Machine-learning estimates, not calculations

| crystal | theory | work of interfacial separation [J m⁻²] |
|---|---|---|
| β-Mo2N (101) covered by CsCl-type ThTe (111) | ML-estimated r2SCAN+rVV10 | 3.28 |
| bcc Cs (100) covered by body-centered tetragonal In (101) | ML-estimated r2SCAN+rVV10 | 0.79 |
| I4/mmm Sr4P2O(101) on P-3m1 CaZn2As2(0001) | ML-estimated r2SCAN+rVV10 | 1.09 |
| orthorhombic K2PtS2 (001) covered by rhombohedral InSe (0001) | ML-estimated r2SCAN+rVV10 | 0.27 |
| orthorhombic SrRuO3 (010) covered by CsCl-type SmRh (100) | ML-estimated r2SCAN+rVV10 | 4.9 |